Estimates, from a fitted model

For each compound: ML-estimated volume per atom [Å³/atom]; ML-estimated formation energy [eV/atom]
RuCuNaBa3F17: 14.74 -2.82
Rh9Ir3Si5: 13.27 -0.66
Mn2Ta2Mg2O9: 11.40 -2.89
Sn3Ca11N8: 18.89 -0.95
TaHo2LiSrO7: 12.95 -3.42
Cs3Zr2As5S18: 27.3 -0.75
Al4Mg3Na6F24: 11.66 -3.67
K2SiTe3: 36.9 -0.79
C8H4F4I2Se: 15.48 -0.34
hexagonal SrP4F6 (P-6m2, No. 187): 17.83 -2.28
CrTlZnS4: 22.3 -0.68
triclinic O8H16K2N8Pt (P-1, No. 2): 9.96 -0.57
PdLaGe2: 20.7 -0.87
Sn4Cu4Zn3: 17.86 -0.08
P63/mmc SrGeAu: 24.5 -0.67
triclinic PbH4C2S2O8F6 (P-1, No. 2): 12.17 -1.41